# Predictions of a model fitted to DFT for possibly hypothetical materials (not calculations)

ML-r2SCAN predicts that the Sn3ZnZr2(1 5 1) surface [Cmmm] has a work function φ of 4.07 eV.
ML-r2SCAN predicts that the Au12Pt3Pd2Co(0 1 0) surface [Amm2] has a work function φ of 5.20 eV.
ML-r2SCAN predicts that the Ga3Mn2(10-10) surface [P-3m1] has a work function φ of 4.36 eV.
ML-r2SCAN predicts that the (210) surface of Ir2MoSi [P4/mmm] has a work function φ of 4.79 eV.
ML-r2SCAN gives the (113) surface of YMn2Ga2C [P4/mmm] a work function φ of 3.96 eV.
ML-r2SCAN predicts that the (010) surface of Ti2PSe2 [Cmmm] has a work function φ of 5.25 eV.
ML-r2SCAN gives the HfPa8S17(1 3 1) surface [C2/m] a work function φ of 4.08 eV.
ML-r2SCAN predicts that the MgHo2Ge2(2 1 1) surface [P4/mbm] has a work function φ of 3.67 eV.
ML-r2SCAN predicts that the (121) surface of Y3Ni4Si4 [Immm] has a work function φ of 3.79 eV.
ML-r2SCAN predicts that the Zn3Nb2Ti12Ge(0 1 0) surface [Fmm2] has a work function φ of 4.05 eV.
ML-r2SCAN predicts that the Cu2TiP2(20-23) surface [P6_3/mmc] has a work function φ of 4.66 eV.
ML-r2SCAN+rVV10 predicts that the Sc5SeS5(0 0 1) surface [C2/m] has a work function φ of 3.81 eV.
ML-r2SCAN+rVV10 predicts that the La2SbSe5(2 2 1) surface [Pbam] has a work function φ of 4.69 eV.
ML-r2SCAN predicts that the (140) surface of ZrMnSi2 [Pbam] has a work function φ of 4.06 eV.
ML-r2SCAN predicts that the GaFe2(10-10) surface [P-62m] has a work function φ of 4.55 eV.
ML-r2SCAN gives the MnBa4As4(0 0 1) surface [P4_2/nmc] a work function φ of 2.48 eV.